tetragonal W3As2 in P4/m, As_W + W_As antisite pair, charge: 0
functional: ML-r²SCAN
antisite pair formation energy (nearby sites): 4.06 eV

orthorhombic Sc5TiRh6 in Immm, Sc_Ti + Ti_Sc antisite pair, charge: 0
functional: ML-r²SCAN
antisite pair formation energy (nearby sites): -0.07 eV

monoclinic MgCdSi2Te6As8 in Cm, Cd_Mg + Mg_Cd antisite pair, charge: 0
functional: ML-r²SCAN+rVV10
antisite pair formation energy (nearby sites): -0.12 eV

Sc5CN4 in R-3m, C and N on each other's sites, charge: 0
functional: ML-r²SCAN
antisite pair formation energy (nearby sites): -0.25 eV

tetragonal BaSr2Fe2O6 in I4/mmm, Fe_Sr + Sr_Fe antisite pair, charge: 0
functional: ML-r²SCAN
antisite pair formation energy (nearby sites): 4.10 eV

monoclinic RaCuInF7 in C2/c, Cu_In + In_Cu antisite pair, charge: 0
functional: ML-r²SCAN
antisite pair formation energy (nearby sites): 0.52 eV

CdBi2Ta2O9 in Cmc21, Bi and Cd on each other's sites, charge: 0
functional: ML-r²SCAN
antisite pair formation energy (nearby sites): 1.02 eV

orthorhombic Ta3FeRu4 in Pmmm, Ta_Fe + Fe_Ta antisite pair, charge: 0
functional: ML-r²SCAN
antisite pair formation energy (nearby sites): -0.06 eV